Rough figures, taken from calculations and perturbed at random.

For the binding energy (positive if they attract) (C_O(+4) + Ti_Al(+1) → C_O–Ti_Al(+5)) for a C–Ti defect pair (CO–TiAl) in sapphire (alumina) (remark: C_O–Ti_Al(+5) may not be converged; C_O(+4) may not be converged), the approximate r2SCAN meta-GGA value is about -1.45 eV.
In the approximate HSE06 hybrid DFT description of a Ti–H defect pair (Ti_Mo–Hᵢ) in molybdenite (molybdenum disulfide) (P6₃/mmc), the binding energy (positive if they attract) (between neutral defects) is 1.16 eV.
System: a F–W defect pair (FO–WHf) in HZO (Pc, an ordered alloy); functional: approximate HSE06 hybrid DFT; binding energy (positive if they attract) (F_O(+1) + W_Hf(0) → F_O–W_Hf(+1)): -0.1 eV.
The transition level below conduction band (0/-1) for Al on Ti's site next to Nb on Ti's site in rutile TiO2 (P42/mnm) (remark: sensitive to the host's soft mode), according to approximate HSE06 hybrid DFT, is about 0.4 eV.
